Estimates, from a fitted model

# ML-estimated band gap E_g [electronvolts]; ML-estimated atomic volume Ω [Å³]; ML-estimated ΔH_f [eV/atom]; ML-estimated shear modulus [gigapascals]
ZnNd2B2O7 5.36, 11.36, -3.14, 59
I8 Pd1 Rb2 Te1 1.26, 41.0, -0.68, 5.6
Bi3 Cd2 F7 O6 Sr3 3.66, 15.46, -2.51, 33.0
VBi0.8Y0.2Si2O8 2.76, 13.37, -2.60, 46.7
K1 O12 S2 V3 1.85, 12.85, -2.11, 31.8
Sr2AgSi3 0.36, 23.8, -0.49, 40.9
Sr<sub>2</sub>LaTaO<sub>4.8</sub>S<sub>1.2</sub> 3.18, 16.82, -3.18, 49.5
Br1 O2 P1 5.78, 20.3, -1.73, 8.5
RbF<sub>0.85</sub>Cl<sub>0.15</sub> 8.90, 25.2, -2.76, 11.5
Cs1 Dy1 O3 Zn1 4.38, 16.91, -2.63, 37.2
Co1 Li1 P1 Se4 1.74, 22.8, -0.52, 13.8
Na2Sb4O11 3.36, 12.05, -1.72, 69
Al<sub>1.92</sub>Sb<sub>0.08</sub>ZnTe<sub>4</sub> 2.11, 30.2, -0.59, 20.2
O4 Sb1 Sm1 (C2/c, monoclinic) 4.17, 13.11, -2.67, 67
Rb<sub>0.3</sub>Tl<sub>0.7</sub>AsO<sub>2</sub> 2.92, 19.56, -1.31, 12.2
Mo1 O1 Se1 1.44, 15.85, -1.35, 45.7
Al<sub>0.03</sub>Au<sub>0.97</sub>Cl<sub>3</sub> 1.87, 26.9, -0.35, 5.7
Br6 Cs4 Sn1 3.64, 42.2, -1.73, 5.6
Fe1 Ge1 Te3 0.44, 27.0, -0.18, 16.9
Li2 S8 Sn3 Zn1 (Fd-3m, cubic) 2.05, 20.7, -0.82, 27.2
PbSbS2.8Ca0.2 1.38, 24.9, -0.52, 18.8
Na2ZnH14W2C4O7 4.05, 10.13, -0.80, 12.5
LaTe<sub>0.15</sub>S<sub>1.85</sub> 2.33, 24.3, -2.10, 32.2
Ga0.81Hg0.1Sb0.9Te0.19 0.62, 29.3, -0.22, 27.5
Cu2 Eu1 Se4 Si1 2.18, 22.8, -0.93, 23.4
CrSbSe<sub>2.56</sub>S<sub>1.44</sub> 0.74, 22.5, -0.46, 19.5
Ca3MnGa2OsO10 1.73, 12.36, -2.44, 46.6
Ge1 Na2 O8 Te1 Tl4 2.72, 16.65, -1.33, 19.7
SnS<sub>0.84</sub>Se<sub>0.16</sub> 1.04, 24.8, -0.50, 21.0
La1 N3 O9 5.16, 13.26, -1.02, 12.1
KNaSe<sub>0.6</sub>O<sub>0.4</sub> 2.66, 23.7, -1.32, 15.2
Sr3In2(AsO4)4 3.76, 13.80, -2.17, 37.5